# Estimates from a network trained on simulations (not simulated directly)

crystal; symmetry; case; theory; remark; transition level ε(0/−) measured from the VBM [eV]
monoclinic LiCuCO3; P21/c; N_O; ML-DD-RSH-CAM; further charges may be stable; 2.82
LaMg3Bi3; R-3; Ti on La's site; ML-r2SCAN+rVV10 with HSE06 band edges; further charges may be stable; 0.55
monoclinic Be2SiSe4; P21/m; Si_i; ML-HSE; further charges may be stable; 2.09
rhombohedral Sm2(CN2)3; R-3c; V_N; ML-DD-RSH-CAM; "further charges may be stable; 4f levels left out"; 5.32
BaPtS6; P-1; Li on Ba's site; ML-r2SCAN with HSE06 band edges; further charges may be stable; 0.43
BaBi2B4O10; P21/c; Sn on Bi's site; ML-DD-RSH-CAM; further charges may be stable; 3.06
Ca2SiS4; Pnma; Cl on S's site; ML-HSE; further charges may be stable; 3.17
In3AlP4; P-43m; S on P's site; ML-r2SCAN with HSE06 band edges; further charges may be stable; 2.08
cubic K3Na2Nb5O15; Pm-3m; Li_K; ML-r2SCAN with HSE06 band edges; further charges may be stable; 2.97
triclinic C15H16N5O3; P-1; V_O; ML-HSE; further charges may be stable; 2.81
tetragonal Zn4BeTe5; I-4m2; V_Te; ML-HSE; further charges may be stable; 1.52
In2O3; Ia-3; Sc on In's site; ML-PBE0; further charges may be stable; 3.84